# Values estimated by a neural network for materials that may not exist (not first-principles results)

ML-r²SCAN+rVV10 with HSE06 band edges run on SrTl(110) on top of GaAs(110) (remark: this method failed a lab check) finished: n-type barrier height = 0.74 eV
ML-r²SCAN+rVV10 with HSE06 band edges run on NdZn(111) on top of AlInAs₂(100) [zincblende (110)] (remark: this method failed a lab check; 4f levels left out) finished: n-type barrier height = 0.51 eV
ML-r²SCAN+rVV10 with HSE06 band edges run on YB₂(101̄1) on top of LaYO₃(100) (remark: this method failed a lab check) finished: n-type barrier height = 2.16 eV
ML-r²SCAN+rVV10 with HSE06 band edges run on Fm-3m Pd(111) on Pm-3m BaZrO3(100), fit 2 (remark: this method failed a lab check) finished: n-type barrier height = 2.19 eV
ML-r²SCAN+rVV10 with HSE06 band edges run on Mo₂B(001) on top of CdSnAs₂(110) (remark: this method failed a lab check) finished: n-type barrier height = -0.43 eV
ML-r²SCAN+rVV10 with HSE06 band edges run on Mg(0001) on top of BaMg₂As₂(0001) (remark: this method failed a lab check) finished: n-type barrier height = 0.48 eV
ML-r²SCAN+rVV10 with HSE06 band edges run on VP(101̄0) on top of In₂O₃(110) (remark: this method failed a lab check) finished: n-type barrier height = -0.39 eV
ML-r²SCAN+rVV10 with HSE06 band edges run on Rh₂P(111) on top of LaVO₄(010) (remark: this method failed a lab check) finished: n-type barrier height = 1.09 eV
ML-r²SCAN+rVV10 with HSE06 band edges run on BaMoO₃(100) on top of BaGeO₃(001) (remark: this method failed a lab check) finished: n-type barrier height = 0.80 eV
ML-r²SCAN+rVV10 with HSE06 band edges run on δ-NbN(100) on top of BAs(111)B (remark: this method failed a lab check) finished: n-type barrier height = 1.59 eV
ML-r²SCAN+rVV10 with HSE06 band edges run on Au(100) on top of ScPtSb(110) (remark: this method failed a lab check) finished: n-type barrier height = 0.85 eV
ML-r²SCAN+rVV10 with HSE06 band edges run on Fm-3m TaC(100) on Pnma CaSc2O4(100), fit 4 (remark: this method failed a lab check) finished: n-type barrier height = 1.87 eV
ML-r²SCAN+rVV10 with HSE06 band edges run on TiAl₃(101) on top of ZnSnSb₂(100) (remark: this method failed a lab check) finished: n-type barrier height = 0.37 eV
ML-r²SCAN+rVV10 with HSE06 band edges run on Ta₅N₆(101̄0) on top of AgI(110), fit 3 (remark: this method failed a lab check) finished: n-type barrier height = 0.54 eV
ML-r²SCAN+rVV10 with HSE06 band edges run on Nb₃B₂(100) on top of AgCl(100) (remark: this method failed a lab check) finished: n-type barrier height = 0.58 eV
ML-r²SCAN+rVV10 with HSE06 band edges run on Al(110) on top of Ba₃As₁₄(010) (remark: this method failed a lab check) finished: n-type barrier height = 0.76 eV
ML-r²SCAN+rVV10 with HSE06 band edges run on LaPd₃(100) on top of TlBiS₂(101̄4) (remark: this method failed a lab check) finished: n-type barrier height = -0.23 eV
ML-r²SCAN+rVV10 with HSE06 band edges run on HfC(100) on top of CaTiO₃(100) (remark: this method failed a lab check) finished: n-type barrier height = 0.33 eV
ML-r²SCAN+rVV10 with HSE06 band edges run on Fm-3m Al(111) on I-4 ZnIn2Te4(100) (remark: this method failed a lab check) finished: n-type barrier height = 0.75 eV
ML-r²SCAN+rVV10 with HSE06 band edges run on hexagonal NbN(101̄1) on top of BiOF(001) (remark: this method failed a lab check) finished: n-type barrier height = 0.59 eV
ML-r²SCAN+rVV10 with HSE06 band edges run on Hf₂S(0001) on top of InS(010) (remark: this method failed a lab check) finished: n-type barrier height = 0.86 eV
ML-r²SCAN+rVV10 with HSE06 band edges run on Gd₂BiO₂(001) on top of SrSi₆N₈(100) (remark: this method failed a lab check; 4f levels left out) finished: n-type barrier height = 1.57 eV
ML-r²SCAN+rVV10 with HSE06 band edges run on NbP(001) on top of PdSe(100) (remark: this method failed a lab check) finished: n-type barrier height = 0.18 eV
ML-r²SCAN+rVV10 with HSE06 band edges run on HfSi(001) on top of Ba₂OTe(001) (remark: this method failed a lab check) finished: n-type barrier height = 0.53 eV
ML-r²SCAN+rVV10 with HSE06 band edges run on Co₂MnSn(110) on top of YF₃(010) (remark: this method failed a lab check) finished: n-type barrier height = 3.68 eV
ML-r²SCAN+rVV10 with HSE06 band edges run on Tm(101̄0) on top of SrGa₂Te₄(110), fit 2 (remark: this method failed a lab check; 4f levels left out) finished: n-type barrier height = -0.13 eV
ML-r²SCAN+rVV10 with HSE06 band edges run on P21/m TaS3(10-2) on Pa-3 RuSe2(100) (remark: this method failed a lab check) finished: n-type barrier height = 0.13 eV
ML-r²SCAN+rVV10 with HSE06 band edges run on Pd₃Sn(100) on top of RbIO₃(112̄0) (remark: this method failed a lab check) finished: n-type barrier height = 0.92 eV
ML-r²SCAN+rVV10 with HSE06 band edges run on Im-3m W(110) on P63mc AlN(11-20), fit 2 (remark: this method failed a lab check) finished: n-type barrier height = 2.51 eV
ML-r²SCAN+rVV10 with HSE06 band edges run on W₂B(001) on top of MgGeO₃(110) (remark: this method failed a lab check) finished: n-type barrier height = 0.50 eV
ML-r²SCAN+rVV10 with HSE06 band edges run on PdSb₂(100) on top of LiF(100) (remark: this method failed a lab check) finished: n-type barrier height = 5.58 eV
ML-r²SCAN+rVV10 with HSE06 band edges run on PtSb(101̄1) on top of BiF₃(010) (remark: this method failed a lab check) finished: n-type barrier height = 1.61 eV